Surrogate-model predictions

When a Cu2CdSnTe4(001) (I-42m)/indium(I) iodide (001) (Cmcm) junction is calculated with ML-estimated r2SCAN+rVV10, the work of separation W_sep is 0.3 J m-2.

We ran ML-estimated r2SCAN+rVV10 on P63/mmc NiSb(10-10) on Im-3m Na(111) and found that its work of separation W_sep is 1.39 J m-2.

When a niobium nitride (10-11) (P-6m2)/cesium azide (110) (I4/mcm) junction is calculated with ML-estimated r2SCAN+rVV10 (remark: this method failed a lab check: work of separation), the work of separation W_sep is 0.86 J m-2.

We ran ML-estimated r2SCAN+rVV10 on a divanadium carbide (010) (Pbcn)/magnesium bromide (0001) (P-3m1) junction (remark: this method failed a lab check: work of separation) and found that its work of separation W_sep is 0.56 J m-2.

When an Ir3Ge7(100) (Im-3m)/rubidium azide (112) (I4/mcm) junction is calculated with ML-estimated r2SCAN+rVV10 (remark: this method failed a lab check: work of separation), the work of separation W_sep is 0.44 J m-2.

We ran ML-estimated r2SCAN+rVV10 on an iron monosilicide (110) (P213)/silver indium telluride (110) (I-42d) junction and found that its work of separation W_sep is 1.71 J m-2.

We ran ML-estimated r2SCAN+rVV10 on Pm-3m KMgH3(100) on Fm-3m CaF2(110) and found that its work of separation W_sep is 0.56 J m-2.

We ran ML-estimated r2SCAN+rVV10 on P4/mbm Mo3B2(100) on Pm-3m SrTl(110) and found that its work of separation W_sep is 2.34 J m-2.

We ran ML-estimated r2SCAN+rVV10 on a magnesium silicon arsenide (110) (I-42d)/magnesium oxide (100) (Fm-3m) junction and found that its work of separation W_sep is 0.34 J m-2.

We ran ML-estimated r2SCAN+rVV10 on P4/mmm FePd(101) on Pm-3m TmIn3(100) and found that its work of separation W_sep is 2.7 J m-2.

When a ruthenium diboride (100) (Pmmn)/silicon(100) (Fd-3m) junction is calculated with ML-estimated r2SCAN+rVV10 (remark: this method failed a lab check: work of separation), the work of separation W_sep is 2.57 J m-2.

When an Ag3Sn(001) (Pmmn)/Mo5Ge3(110) (I4/mcm) junction is calculated with ML-estimated r2SCAN+rVV10, the work of separation W_sep is 2.45 J m-2.